Formula, Symmetry, Theory, Remark, Predicted E_gap [eV]
PaCoSn, "F-43m, No. 216", ML-HSE06, -, 0.72
RbPb2LaCl8, "P2/m, No. 10", ML-HSE06, -, 4.62
Ca3Zn2P2Se2, "R-3m, No. 166", ML-HSE06, -, 1.86
CoNiP6, C2/m, ML-HSE06, -, 0.00
RbTl(SH)2, "I4/m, No. 87", ML-HSE06, -, 2.87
NH4La(C2O4)(CrO4)·H2O, P21/c, ML-HSE06, -, 4.57
Cs2KCd2I7, "I4/mmm, No. 139", ML-HSE06, -, 1.94
CaNiF4, "Pnc2, No. 30", ML-GW (G0W0@r2SCAN), -, 7.19
Al2SiTe, "C2/m, No. 12", ML-DD-RSH-CAM with spin-orbit coupling, -, 1.10
Tl2RhP2S7, "C2, No. 5", ML-HSE06, -, 1.67
C5H4ClNO2, "Pbcn, No. 60", ML-HSE06, -, 3.66
Mn9ReO8F13, "R-3m, No. 166", ML-HSE06, -, 1.01
RbSrCoH6, "F-43m, No. 216", ML-HSE06, -, 4.32
Rb2CaCdF6, Pmc21, ML-HSE06, -, 6.62
CsRbCaF4, "I4mm, No. 107", ML-HSE06, -, 7.89
YPaC2, "R-3m, No. 166", ML-HSE06, -, 0.00
PaSiBO6, "Pcca, No. 54", ML-DD-RSH-CAM, -, 6.73
Ba3BiO5, "C2, No. 5", ML-HSE06+D3, -, 1.21
CsNpVO5, C2/c, ML-HSE06, -, 2.53
Ho(SO3)F, P-1, ML-HSE06, 4f levels left out, 6.17
Ag2MgGeTe4, "I-42m, No. 121", ML-G0W0 with spin-orbit coupling, -, 0.75
LaAgCdAs2, "P3m1, No. 156", ML-HSE06, -, 0.93
Ce6InO12, "P-3m1, No. 164", ML-HSE06, -, 0.00
C19H14F3OP, "P-1, No. 2", ML-HSE06, -, 4.04